Surrogate-model predictions (not calculations)

Calculations on the (210) surface plane of Lu2Te5O13 [P-1] (from the bulk band edges) with ML-HSE yield an ionization energy of 6.63 eV. Calculations on the (201) surface plane of MgNi3O4 [Cmmm] (from the bulk band edges) with ML-r²SCAN yield an ionization energy of 4.95 eV. With ML-HSE, we obtain for the (11-22) surface plane of AlSi29C29N [P31m] (from the bulk band edges) an ionization energy of 5.98 eV. Calculations on the (010) surface plane of ZrLa2SrO6 [P21/c] (from the bulk band edges) with ML-r²SCAN yield an ionization energy of 5.40 eV. With ML-r²SCAN, we obtain for the (0001) surface plane of In2LuY13O24 [P-31m] (from the bulk band edges) an ionization energy of 6.14 eV. Calculations on the (10-17) surface plane of PtBa2Se [R-3m] (from the bulk band edges) with ML-HSE yield an ionization energy of 4.27 eV. Calculations on the (101) surface of SrB2O4 [Cc] (from the bulk band edges) with ML-r²SCAN yield an ionization energy of 6.79 eV. With ML-HSE, we obtain for the (001) surface plane of HfI2Br [C2/m] (from the bulk band edges) an ionization energy of 4.68 eV.